# Surrogate-model predictions for known or invented materials

Calculations on monoclinic NaScS4 (#15) with ML-r2SCAN+rVV10 yield a Debye temperature of 340 K. With ML-r²SCAN, we obtain for monoclinic Tl2Nb4O11 (#11) (T/K = 300) a thermal-conductivity-weighted median phonon group velocity of 1.57 km/s. Calculations on tetragonal Nb8ZnCu3Ge4 (#99) with ML-r²SCAN yield an elastic constant C44 of 90.2 GPa. Calculations on orthorhombic Mg3Au4Ga4 (#71) with ML-r²SCAN yield a reflectance R(λ_dip) of 64.6 %. With ML-r²SCAN, we obtain for tetragonal BaSc4Ir3Zn (#129) a solar absorptance of an opaque sample of 45.2 %. With ML-r2SCAN+rVV10, we obtain for orthorhombic Cr2Te2BrCl (#72) a magnetic energy difference ΔE = E_other − EFM (lowest-energy other order) of 2 meV per magnetic atom. Calculations on trigonal CsBa4Cl9 (#147) with ML-r2SCAN+U+rVV10 yield a mean phonon frequency of 118 1/cm. Calculations on cubic Cu4Te3Se (#215) with ML-r2SCAN+rVV10 yield a cV(298 K) of 0.272 J/g·K. With ML-r²SCAN, we obtain for monoclinic GeZr2O6 (#15) a splitting of the top two valence bands of 0.071 eV. Calculations on monoclinic V(AuF4)2 (#12) with ML-r2SCAN+U+rVV10 yield a shear wave velocity of 1.43 km/s. With ML-r²SCAN, we obtain for rhombohedral Sr5Ag2Ga2 (#166) an elastic constant C12 of 19 GPa. Calculations on tetragonal Ta2Ni5Ir2Se (#139) with ML-r2SCAN+rVV10 yield an ε2 at 1.25 eV excluding the intraband (Drude) term of 34.4. With ML-r²SCAN, we obtain for Ca3AlNi3Sn3B8 (R3) a DOS at EF of 0.248 per eV per atom. With ML-r2SCAN+rVV10, we obtain for triclinic Sb2OTe2 (#2) a ΔE to next CB of 0.42 eV. Calculations on Y3CrO4 (P212121) with ML-r2SCAN+U shifted to the HSE06 gap yield a direct optical absorption onset E_onset at 1 μm⁻¹ of 1.55 eV. With ML-r²SCAN, we obtain for cubic MgSrCuAu (#216) an ε2 at 2 eV excluding the intraband (Drude) term of 7.7. Calculations on tetragonal Nd2MgZr2 (#127) with ML-r²SCAN yield a vibrational contribution to the free energy at 298 K of -50 meV atom⁻¹. With ML-r2SCAN+rVV10, we obtain for monoclinic CsK5Br6 (#12) a predicted smallest direct gap of 5.04 eV. Calculations on orthorhombic BaLa2Se4 (#63) with ML-DD-r2SCANH with spin-orbit coupling yield an excess of the smallest direct bandgap over the fundamental bandgap at the DD-r2SCANH level of 0.051 eV. Calculations on cubic Rb2SeCl6 (#225) with ML-r2SCAN+rVV10 yield a splitting of the top two valence bands of 0.401 eV. With ML-r2SCAN shifted to the HSE06 gap, we obtain for monoclinic Pb2HfZrO6 (#8) a direct absorption coefficient at 589 nm of 0.1 per μm. Calculations on orthorhombic Ba4MgSi2C6 (#70) with ML-r²SCAN yield a vibrational contribution to the free energy at 200 K of 49.8 meV atom⁻¹. Calculations on La4CoSn2GeO12 (P21/c) with ML-r2SCAN+U yield a vibrational contribution to the free energy at 50 K of 55.7 meV atom⁻¹. Calculations on BiAlTe3 (P21/m) with ML-r2SCAN shifted to the HSE06 gap + spin-orbit coupling yield a birefringence Δn at 589 nm of 0.67. With ML-r²SCAN, we obtain for rhombohedral KRb2ScCl6 (#148) a r²SCAN energy gap without spin-orbit interaction of 4.73 eV. Calculations on orthorhombic PrAgAu2Ba2 (#69) with ML-r²SCAN (remark: probably metallic, and in good metals electrons carry most of the heat) yield a minimum lattice thermal conductivity of 0.293 W/m·K. Calculations on tetragonal Er2Pt3Ge (#139) with ML-r²SCAN yield an unscreened Drude ħω_p of 3.52 eV. Calculations on monoclinic MnCuAg2Te8W2 (#12) with ML-r2SCAN+rVV10 yield a cohesive energy of 3.70 eV/atom. Calculations on La2Ag6Si9 (P6/mmm) with ML-r²SCAN yield a dielectric loss factor ε″ at 633 nm wavelength of 21.4. Calculations on La8Se3S4 (C2/m) with ML-r²SCAN yield an elastic constant C13 of 51 GPa. With ML-r²SCAN, we obtain for tetragonal HfZn2Ag (#123) a lightness in the CIE L*a*b* color space of 75.2. With ML-r²SCAN, we obtain for tetragonal Zn2Pt7GeSb3 (#119) a spectral width of the indefinite-permittivity range of 0.000 eV.